## rhombohedral Sb4TeSe5 (R3m, rhombohedral), migration of the Te interstitial, ion charge: 3, path: the easiest
ML-HSE06 on a learned potential's paths results
diffusion barrier: 0.36 eV

## rhombohedral Cu3Mo3AsS3 (R-3, rhombohedral), vacancy-mediated Mo self-diffusion, ion charge: 1, path: the easiest
ML-HSE06 on a learned potential's paths results
diffusion barrier: 1.97 eV

## Ge(SO4)(SeO3) (P-3), Ge migration by the vacancy mechanism, charge: 2, path: the easiest
ML-HSE06 on a learned potential's paths results
diffusion barrier: 2.07 eV

## tetragonal Cs2Ca2BiAs (P4mm, tetragonal), migration of the Cs interstitial, ion charge: 2, path: the easiest
ML-HSE06 on a learned potential's paths results
diffusion barrier: 0.22 eV

## melilite-type Ba2CoGe2O7, migration of the Ba interstitial, ion charge: 2, path: the easiest
ML-HSE06 on a learned potential's paths results
diffusion barrier: 0.71 eV

## MgAs2O4 (I41/a), Mg migration by the vacancy mechanism, charge: 2, path: the easiest
ML-r²SCAN+U on a learned potential's paths results
diffusion barrier: 1.18 eV

## cubic AlCr5Se9 (F-43m, cubic), migration of the Cr interstitial, ion charge: 1, path: the easiest
ML-HSE06 on a learned potential's paths results
diffusion barrier: 1.01 eV

## orthorhombic Mn3CuAl4 (Pmn21, orthorhombic), vacancy-mediated Al self-diffusion, path: the easiest
ML-r²SCAN on a learned potential's paths results
diffusion barrier: 0.60 eV

## rhombohedral La11CuNi5O23 (R-3m, rhombohedral), vacancy-mediated Cu self-diffusion, ion charge: 2, path: the easiest
ML-HSE06 on a learned potential's paths results
diffusion barrier: 2.38 eV

## cubic scandium oxide (Sc2O3) (Ia-3, cubic), vacancy-mediated Sc self-diffusion, ion charge: 3, path: the easiest
ML-HSE06 on a learned potential's paths results
diffusion barrier: 2.27 eV

## orthorhombic barium orthostannate (Ba2SnO4) (Cmce, orthorhombic), vacancy-mediated Ba self-diffusion, ion charge: 2, path: the easiest
ML-r²SCAN on a learned potential's paths results
diffusion barrier: 1.44 eV

## orthorhombic RbBa2AsO (Pnma, orthorhombic), vacancy-mediated Ba self-diffusion, ion charge: 2, path: the easiest
ML-r²SCAN on a learned potential's paths results
diffusion barrier: 0.65 eV

## tetragonal calcium hydride (CaH2) (I41/amd, tetragonal), vacancy-mediated Ca self-diffusion, ion charge: 2, path: the easiest
ML-HSE06 on a learned potential's paths results
diffusion barrier: 1.12 eV

## cubic NaPaO3 (Pm-3m, cubic), vacancy-mediated O self-diffusion, ion charge: -2, path: the easiest
ML-r²SCAN+U on a learned potential's paths results
diffusion barrier: 0.63 eV

## hexagonal Er3CuSnS7 (P63, hexagonal), migration of the S interstitial, path: the easiest
ML-r²SCAN+rVV10 on a learned potential's paths results
diffusion barrier: 0.59 eV

## orthorhombic V2Pd7Te2 (Amm2, orthorhombic), vacancy-mediated vanadium self-diffusion, path: the easiest
ML-r²SCAN on a learned potential's paths results
diffusion barrier: 1.62 eV

## orthorhombic Na8As2Te (Immm, orthorhombic), migration of the Na interstitial, ion charge: 2, path: the easiest
ML-r²SCAN on a learned potential's paths results
diffusion barrier: 0.16 eV

## trigonal KCd4ScTe6 (P-3m1, trigonal), vacancy-mediated K self-diffusion, ion charge: 1, path: the easiest
ML-HSE06 on a learned potential's paths results
diffusion barrier: 1.04 eV

## ScGaMoO6 (P-31c), Sc migration by the vacancy mechanism, charge: 3, path: the easiest
ML-r²SCAN+U on a learned potential's paths results
diffusion barrier: 2.54 eV

## monoclinic BUO4 (P21/c, monoclinic), vacancy-mediated B self-diffusion, ion charge: 3, path: the easiest
ML-HSE06 on a learned potential's paths results
diffusion barrier: 2.29 eV

## rhombohedral cobalt metastannate (CoSnO3) (R-3, rhombohedral), vacancy-mediated Co self-diffusion, ion charge: 2, path: the easiest
ML-HSE06 on a learned potential's paths results
diffusion barrier: 1.38 eV

## cubic aluminum antimonide (AlSb) (F-43m, cubic), vacancy-mediated Al self-diffusion, ion charge: 3, path: the easiest
ML-r²SCAN+rVV10 on a learned potential's paths results
diffusion barrier: 1.63 eV

## rhombohedral Sc3HfAl8 (R3m, rhombohedral), vacancy-mediated Al self-diffusion, path: the easiest
ML-r²SCAN on a learned potential's paths results
diffusion barrier: 0.76 eV

## Ag3TaTeSe3 (R3m), Ag migration by the vacancy mechanism, charge: 1, path: the easiest
ML-r²SCAN on a learned potential's paths results
diffusion barrier: 0.62 eV

## Sr7CaTi8O24 (Pm-3m), Ca migration by the vacancy mechanism, charge: 3, path: the easiest
ML-HSE06 on a learned potential's paths results
diffusion barrier: 3.91 eV

## orthorhombic Ta5B6 (Cmmm, orthorhombic), vacancy-mediated B self-diffusion, path: the easiest
ML-r²SCAN on a learned potential's paths results
diffusion barrier: 1.51 eV

## rhombohedral ScSb3Te6 (R-3m, rhombohedral), vacancy-mediated Te self-diffusion, ion charge: -2, path: the easiest
ML-r²SCAN+rVV10 on a learned potential's paths results
diffusion barrier: 1.33 eV

## monoclinic BaHf(PO4)2 (C2/m, monoclinic), vacancy-mediated Hf self-diffusion, ion charge: 2, path: the easiest
ML-HSE06 on a learned potential's paths results
diffusion barrier: 2.37 eV

## orthorhombic Ta5Cr4Ru (F222, orthorhombic), migration of the Ta interstitial, path: the easiest
ML-r²SCAN on a learned potential's paths results
diffusion barrier: 0.56 eV

## Ir3O (P63/mmc), Ir migration by the vacancy mechanism, path: the easiest
ML-r²SCAN on a learned potential's paths results
diffusion barrier: 1.93 eV

## monoclinic Re3HSe4 (C2/m, monoclinic), vacancy-mediated H self-diffusion, ion charge: 2, path: the easiest
ML-HSE06 on a learned potential's paths results
diffusion barrier: 1.24 eV

## cubic IrAu (Fm-3m, cubic), vacancy-mediated Au self-diffusion, path: the easiest
ML-r²SCAN on a learned potential's paths results
diffusion barrier: 0.84 eV